Task: estimate the ML-r2SCAN result for Ca3NbZn2Ge10 [C2/m].
Answer: resistivity–mean free path product along the worst axis 77 ×10⁻¹⁶ Ω m²